Estimates, from a fitted model

# ML-estimated band gap [electron-volts]; ML-estimated highest phonon frequency [cm⁻¹]; ML-estimated thermal conductivity [W/mK]; ML-estimated characteristic Debye temperature [K]; ML-estimated static dielectric constant
EuBr0.06Cl2.94 (Cmcm) is 3.09 273 1.34 207 8.2
AlTb4S9Sb is 2.22 440 0.79 283 18.1
K0.9Li0.1TaO3 (#221) is 3.65 629 9.2 507 426
Na2Mn3Co3O10 is 1.39 678 3.42 469 12.1
K2HgGe3Te8 (#19) is 1.11 262 0.50 134 13.3
Ba4SSe2Te is 3.13 188 2.27 196 11.6
O8S2Sn is 5.01 1350 3.36 356 8.9
TbRu0.4Sb0.6O3 is 1.04 706 2.08 368 19.4
ScNbGe1.6Pb0.4O6 is 2.80 834 2.05 386 27.7
Cs0.6Rb0.4SnI3 is 1.39 108 0.294 115 23.9
CsYbZnO3 is 3.69 617 2.49 286 14.7
Ni0.97O0.3S1.7 is 0.65 602 4.16 389 10.9
In8S3.84Te11.16 is 1.21 277 0.63 166 21.6
Ag11Si19 is 0.90 415 11.8 336 17.8
InP0.99As0.01 is 1.36 320 37.0 302 12.6
SnB4O7 is 5.20 1275 7.2 747 18.4
Cu1.81Ag0.19ZnSnS4 is 1.49 359 2.89 300 10.6
Na0.5Tl0.5I is 2.95 123 0.369 115 14.5
Na4MgTeO6 is 4.01 650 2.51 505 9.5
PbCl1.7Br0.3 is 4.15 223 0.470 143 36.1
Sr3Ta2ZnSe9 is 1.33 272 0.61 197 23.7
Ag4HgBr6 (#128) is 2.26 182 0.245 113 10.3
Gd0.58Sm0.42ScO3 is 5.61 681 2.15 508 24.9
Cs3Hf2As5S18 is 2.29 464 0.79 188 11.5